Rough figures, taken from calculations and perturbed at random

[approximate HSE06] α-Al2O3, nearest-neighbour configuration of Ga at a site normally held by Al and the N-on-O substitution: +2/+1 level, VBM-referenced = 1.22 eV
[approximate HSE06] monoclinic Ga2O3, Ca occupying one Ga site directly beside one F atom in place of a host O atom: +1/0 level, VBM-referenced = 0.26 eV